Surrogate-model predictions

BN (space group F-43m), (Ca_B + Ga_B) complex; ML-estimated HSE; binding energy (positive if they attract) (Ca_B(0) + Ga_B(0) → Ca_B–Ga_B(0)) 0.18 eV